These calculated values have been blurred a little, so none is exact.

In this work, the hole barrier from the lower sheet into the upper for the 2D heterostructure BN/Bi2Te3 (remark: this method failed a lab check: barrier for holes) at the approximate r2SCAN+rVV10 with HSE06 band edges level is 1.03 eV.
Density functional theory with approximate DFT-r2SCAN puts the top of the highest hop in which the guest moves for diffusion of the Co_Ni-V_Ni complex in fcc Ni at 0.56 eV.
The electron barrier that approximate r2SCAN with HSE06 band edges assigns to the Ni5Ga3–ZnSe(110) interface (remark: this method failed its lab check) is about 1.03 eV.
We report the approximate dielectric-dependent hybrid+SOC electron barrier from the first layer into the second for the β-Al1.25In0.25Ga0.5O3–β-Al0.5In0.25Ga1.25O3 heterointerface on β-Al1.25In0.25Ga0.5O3(010) as about -0.44 eV.
